ML-r2SCAN+rVV10 predicts that a-(B2O3)0.242(SiO2)0.398(ZnO)0.199(CaO)0.161 (remark: a learned potential made the glass) has a ΔE_f of -2.7 eV atom⁻¹.
ML-r2SCAN+rVV10 predicts that amorphous Zn45In36Ga19 oxide (remark: a learned potential made the glass) has a ΔE_f of -1.7 eV atom⁻¹.
ML-r2SCAN+rVV10 gives amorphous Sc51Cu49 oxide (remark: a learned potential made the glass) a ΔE_f of -2.7 eV atom⁻¹.
ML-r2SCAN+rVV10 predicts that a-SnO2–HfO2 (64 mol% SnO2, 36 mol% HfO2) (remark: a learned potential made the glass) has a ΔE_f of -2.4 eV atom⁻¹.
ML-r2SCAN+rVV10 gives amorphous Hf48Nb25Al15Ti12 oxide (remark: a learned potential made the glass) a ΔE_f of -3.4 eV atom⁻¹.
ML-r2SCAN+rVV10 predicts that amorphous Si68B23Mg9 oxynitride with 47% N (remark: a learned potential made the glass) has a ΔE_f of -1.9 eV atom⁻¹.
ML-r2SCAN+rVV10 predicts that amorphous Ge28As6Se66 (remark: a learned potential made the glass) has a ΔE_f of -0.2 eV atom⁻¹.
ML-r2SCAN+rVV10 gives a-(In2O3)0.238(SnO2)0.435(Al2O3)0.122(ZnO)0.204 (remark: a learned potential made the glass) a ΔE_f of -2.0 eV atom⁻¹.